Read every value below as a machine-learned estimate of what the stated method would give, not as a calculation or measurement. Some random noise has been added.

For reference, the ML-estimated r2SCAN interface segregation energy (referenced to the dopant inside the semiconductor, negative if the best interface site attracts it) for the amorphous Ta$_{0.6}$Si$_{0.4}$O$_{2.3}$/Si(100) interface with substitutional B (remark: an idealized interface; a learned potential made the glass) is about -0.54 eV.
What does ML-estimated r2SCAN give for the segregation energy (final minus initial energy as the dopant leaves the semiconductor interior for the best interface site) of an interstitial N atom at an interface site in the V$_{3}$Si/Si(110) stack (remark: an idealized interface)? about -1.49 eV.
ML-estimated r2SCAN predicts the solute segregation energy (energy with the dopant at its preferred interface site less that with it in the semiconductor) for the Au/Si(111) heterointerface hosting an interstitial Cl atom (remark: an idealized interface) to be about -1.6 eV.
The energy of segregation (dopant at the optimal interface site minus dopant in the semiconductor) for the Mn_i defect at the plane of contact between LaB$_{6}$ and Si(111) (remark: an idealized interface), according to ML-estimated r2SCAN, is about -1.4 eV.
The ML-estimated r2SCAN number for the best-site segregation energy of an extra Cu atom between lattice sites at the Sr$_{5}$Ge$_{3}$/Si(110) interface (remark: an idealized interface) is -1.5 eV.
The ML-estimated r2SCAN number for the segregation energy (dopant energy at the best interface site minus that inside the semiconductor) of a single Ge atom replacing Si at the interface of Si(100) with an overlayer of Pt$_{3}$Ga (remark: an idealized interface) is 0.1 eV.
System: an extra B atom between lattice sites at the buried interface of Os (hcp)-covered Si(110) (remark: an idealized interface); functional: ML-estimated r2SCAN; segregation energy (minimum dopant energy over interface sites minus its energy within the semiconductor): -3.92 eV.
In ML-estimated r2SCAN, the interfacial segregation energy associated with In on the Ge sublattice located at the Ge(111)/Mo$_{3}$Si boundary (remark: an idealized interface) is -0.46 eV.
As for the Ge-on-Si substitution at the junction of TaB$_{2}$ (AlB2 type) and Si(100) (remark: an idealized interface), the segregation energy (final minus initial energy as the dopant leaves the semiconductor interior for the best interface site) with ML-estimated r2SCAN comes out at 0.1 eV.
Based on ML-estimated r2SCAN, the segregation energy (minimum dopant energy over interface sites minus its energy within the semiconductor) for Bi substituting for Ge at the boundary between Ge(111) and a film of ZrGe$_{2}$ (C49) (remark: an idealized interface) is estimated at about -1.7 eV.
ML-estimated r2SCAN | Ti at an interstitial site in the interfacial region of CoSi$_{2}$ (fluorite type)/Ge(111) (remark: an idealized interface) | dopant segregation energy | -3.3 eV
Density functional theory with ML-estimated r2SCAN puts the interfacial segregation energy for the Ge_Si substitutional defect located at the Si(100)/amorphous La$_{0.8}$Si$_{0.2}$O$_{1.6}$ boundary (remark: an idealized interface; a learned potential made the glass) at 0.1 eV.
Next is B occupying one Si site at the plane of contact between NiAs$_{2}$ (relaxed from COD 9012572) and Si(100) (remark: an idealized interface), where ML-estimated r2SCAN puts the bulk-to-interface segregation energy at -0.8 eV.
Evaluating the segregation energy per atom (most stable interface position minus a position inside the semiconductor) for an interface between Re (hcp) and SiGe(100) containing the Pd interstitial (remark: an idealized interface) with ML-estimated r2SCAN gives about -1.4 eV.
If you need the bulk-to-interface transfer energy (dopant energy at the best interface site minus that in the semiconductor) for Zn on the Si sublattice at the buried interface of amorphous Hf$_{0.7}$Ga$_{0.3}$O$_{1.85}$-covered SiGe$_{3}$(001) (remark: an idealized interface; a learned potential made the glass), ML-estimated r2SCAN gives about -0.4 eV.
Checked the ML-estimated r2SCAN segregation energy (best interface site versus semiconductor bulk, negative values favour pile-up) for Sn on a host lattice site at the interface that Si(111) forms with IrGe (remark: an idealized interface) and got 0.2 eV.
We consider an interstitial Fe atom at the Si(100) face beneath a layer of TaGe$_{2}$ (remark: an idealized interface), for which the ML-estimated r2SCAN interfacial segregation energy is about -1.85 eV.
If ML-estimated r2SCAN is used for the amorphous Zr$_{0.8}$Sc$_{0.2}$O$_{1.9}$/Ge(100) interface with P substituting for Ge (remark: an idealized interface; a learned potential made the glass), the resulting interfacial segregation energy is -0.98 eV.
